Surrogate-model predictions for known or invented materials.

| Formula | Space group | Case | Theory | Surface energy γ [J/m2] |
|---|---|---|---|---|
| tetragonal HoGe2Si2 (001) surface | I4/mmm | - | ML-r2SCAN | 0.72 |
| Zr4NiSi4 | C2/m | (11-2) surface | ML-r2SCAN | 1.87 |
| orthorhombic Cu7Co7Ge4 (021) surface | Pmmn | - | ML-r2SCAN | 1.57 |
| orthorhombic CaBaGe4 (100) surface | Immm | - | ML-r2SCAN | 0.51 |